amorphous GaLuO₃/GaN was studied in ML-r2SCAN with hybrid band edges (remark: a learned potential made the glass; this method failed a lab check), where its electron barrier equals 0.9 eV.
Within ML-r2SCAN with hybrid band edges, amorphous Dy₀.₉Al₀.₁O₁.₅/Si (remark: a learned potential made the glass; this method failed a lab check; 4f levels left out) is found to have an electron barrier of 1.6 eV.
amorphous Nb0.7Mg0.3O2.05 on GaN was studied in ML-r2SCAN with hybrid band edges (remark: a learned potential made the glass; this method failed a lab check), where its electron barrier equals 1.0 eV.
Within ML-r2SCAN with hybrid band edges, amorphous Hf₀.₈In₀.₂O₁.₁₆N₀.₅/Si (remark: a learned potential made the glass; this method failed a lab check) is found to have an electron barrier of 0.6 eV.
amorphous Ga2Sn2O7 on Ge7Sn was studied in ML-r2SCAN with hybrid band edges (remark: a learned potential made the glass; this method failed a lab check), where its electron barrier equals 0.0 eV.
Within ML-r2SCAN with hybrid band edges, amorphous Si₀.₈Sc₀.₂O₁.₉/ML WSe₂ (remark: a learned potential made the glass; this method failed a lab check) is found to have an electron barrier of 2.1 eV.
Within ML-r2SCAN with hybrid band edges, amorphous TaLaO4 on Si (remark: a learned potential made the glass; this method failed a lab check) is found to have an electron barrier of 1.5 eV.
amorphous Zr₀.₈Al₀.₂O₁.₃₈N₀.₃₅/ML WS₂ was studied in ML-r2SCAN with hybrid band edges (remark: a learned potential made the glass; this method failed a lab check), where its electron barrier equals 1.3 eV.
Within ML-r2SCAN with hybrid band edges, amorphous Ba₀.₉Y₀.₁O₁.₀₅/GaN (remark: a learned potential made the glass; this method failed a lab check) is found to have an electron barrier of 0.8 eV.
Within ML-r2SCAN with hybrid band edges, amorphous Zr₀.₆Nd₀.₄O₁.₈/4H-SiC (remark: a learned potential made the glass; this method failed a lab check; 4f levels left out) is found to have an electron barrier of 0.3 eV.
Within ML-r2SCAN with hybrid band edges, amorphous Pr0.7Hf0.3O1.65 on GaN (remark: a learned potential made the glass; this method failed a lab check; 4f levels left out) is found to have an electron barrier of 1.7 eV.
Within ML-r2SCAN with hybrid band edges, amorphous Zr0.6Dy0.4O1.54N0.17 on SiGe3 (remark: a learned potential made the glass; this method failed a lab check; 4f levels left out) is found to have an electron barrier of 1.9 eV.
amorphous SiGeO₄/GaN was studied in ML-r2SCAN with hybrid band edges (remark: a learned potential made the glass; this method failed a lab check), where its electron barrier equals 2.2 eV.
Within ML-r2SCAN with hybrid band edges, amorphous P₀.₉Ta₀.₁O₂.₅/Ge (remark: a learned potential made the glass; this method failed a lab check) is found to have an electron barrier of 4.0 eV.
amorphous Dy₀.₆Si₀.₄O₁.₇/4H-SiC was studied in ML-r2SCAN with hybrid band edges (remark: a learned potential made the glass; this method failed a lab check; 4f levels left out), where its electron barrier equals 1.3 eV.
amorphous Hf0.8Pr0.2O1.9 on GaAs was studied in ML-r2SCAN with hybrid band edges (remark: a learned potential made the glass; this method failed a lab check; 4f levels left out), where its electron barrier equals 2.1 eV.